Cr (110) on an antifluorite-type Na2O (110) substrate was studied in ML-r2SCAN+rVV10 (remark: this method failed a lab check), where its ideal work of separation equals 1.72 J m-2.
A single Ca ↔ Sn site swap in CaZnSn4O10 [I-43m, no. 217] (charge: 0) was studied in ML-r²SCAN, where its energy required to interchange two atoms on nearby lattice sites equals 2.11 eV.